Values estimated by a neural network for known or invented materials (not simulated directly):

MoSe<sub>2</sub> monolayer/Pb (100) interface; ML-r2SCAN+rVV10 with HSE06 band edges (remark: this method failed a lab check); Schottky barrier Φ<sub>n</sub> 0.52 eV
monolayer ZrNCl on Rh(100); ML-r2SCAN+rVV10 with HSE06 band edges (remark: this method failed a lab check); Schottky barrier Φ<sub>n</sub> 0.16 eV
α-In<sub>2</sub>Se<sub>3</sub> monolayer (octahedral In down)/RhTe<sub>2</sub> interface; ML-r2SCAN+rVV10 with HSE06 band edges (remark: this method failed a lab check); Schottky barrier Φ<sub>n</sub> -0.15 eV
TiS<sub>3</sub> monolayer/As (0001) interface; ML-r2SCAN+rVV10 with HSE06 band edges (remark: this method failed a lab check); Schottky barrier Φ<sub>n</sub> 0.28 eV